rhombohedral Sr₂Ag₆Ga₃ (112̄0) surface (R3̄c) by ML-RPBE → adsorption energy of H by RPBE -0.16 eV
rhombohedral ErInTe₂ (011̄2) surface (R3̄m) by ML-RPBE → adsorption energy of C by RPBE 4.51 eV
chalcopyrite LiGaSe₂ (110) surface by an ML model of the study of adsorption in HSE06 (starting from r2SCAN+rVV10's structures) → adsorption energy of C by HSE06 4.80 eV
monoclinic Bi₅Co₄Hg₁₀ (201̄) surface (C2/m) by ML-RPBE → adsorption energy of O by RPBE 1.21 eV
ErRuC2 (P4/nmm), (001) surface by an ML model of the study of adsorption in HSE06 (starting from r2SCAN's structures) → adsorption energy of NH3 by HSE06 -0.81 eV
rhombohedral Mn₃Pd₅HfPb (011̄2) surface (R32) by ML-RPBE → adsorption energy of H by RPBE -0.28 eV
monoclinic Y₄PdPt₅ (100) surface (C2/m) by ML-RPBE → adsorption energy of H by RPBE -0.44 eV
tetragonal Rh₃PtIn₄ (110) surface (I4/mmm) by ML-BEEF-vdW, on RPBE's structures → adsorption energy of CO by BEEF-vdW -1.55 eV